Approximate values from a learned model for materials that may not exist (not calculations).

compound & symmetry & system & functional & remark & result \\
\hline
NaAl5Se8 & P-42m & Se vacancy, in the growth that favours it most & ML-r2SCAN+rVV10 with HSE06 band edges & further charges may be stable & E$_{f}$(q = 0, E$_{F}$ = E$_{VBM}$) 1.5 eV \\
ZrNiPtZn & I$\bar{4}$m2, tetragonal & - & ML-r2SCAN & - & reflectance at a wavelength of 550 nm 56 % \\